Read every value below as a machine-learned estimate of what the stated method would give, not as a calculation or measurement. Some random noise has been added.

For the Eb (positive means attraction) for neutral defects of a complex of a missing O atom and the Ti interstitial in cubic diindium trioxide, ML-HSE06 yields 0.6 eV.
For the pairing energy (neutral pair from neutral constituents, > 0 is attractive) of the Cl–Pd complex (Cl_i–Pd_i) in diamond cubic Si (Fd-3m), ML-HSE06 yields 0.9 eV.
When C on Ge's site next to N on Ge's site in diamond-cubic Ge (Fd-3m) is treated with ML-HSE06, the binding energy (positive if they attract) (between neutral defects) is 0.4 eV.
If you need the bulk-to-interface segregation energy for an interstitial fluorine atom located at the Si(001)/AuAl₂ boundary (remark: an idealized interface), ML-r2SCAN gives about -1.90 eV.
For the relaxed interfacial work of separation for a film of RuAl(110) on spinel-structured MgAl₂O₄(001) with an amount of hydrogen equivalent to 0.65 ML at the interface (remark: this method failed a lab check: a work of adhesion's change between two substrates), the ML-r2SCAN+rVV10 value is 0.5 J m-2.
Question: For the Cr–Nb complex (Cr_Si–Nbᵢ) in diamond cubic Si, what is the pairing energy (neutral defects, > 0 is attractive) in ML-HSE06? Answer: 2.61 eV.
